Within an ML model of a dielectric-dependent hybrid with spin–orbit coupling, Sr0.5Pb0.5Ti0.75Ge0.25O3/LaScO3 on SrTiO3(001) (remark: this method failed a lab check) is found to have a conduction band lineup (LaScO3 measured from Sr0.5Pb0.5Ti0.75Ge0.25O3) of 2.60 eV.